Estimates from a network trained on simulations for materials that may not exist

When H_i in SrAu2S2 in I4_1/amd (at the chemical potential limit most favorable to the defect) is calculated with ML-r²SCAN+rVV10 with HSE06 band edges (remark: further charges may be stable), the defect formation energy with EF halfway between the VBM and CBM is 1.80 eV.

When In_Sn in BaSnS3 in Pnma (at the chemical potential limit most favorable to the defect) is calculated with ML-r²SCAN+rVV10 with HSE06 band edges (remark: further charges may be stable), the defect formation energy with EF halfway between the VBM and CBM is 0.47 eV.